{"compound": "BBe6CMg2", "space_group": "Fm-3m", "method": "ML-DFT-r2SCAN", "R at λ = 650 nm [%]": 48.8}
{"compound": "lanthanum cobalt copper silicide LaCoCuSi2", "space_group": "I-4m2", "method": "ML-DFT-r2SCAN", "R at λ = 650 nm [%]": 46.1}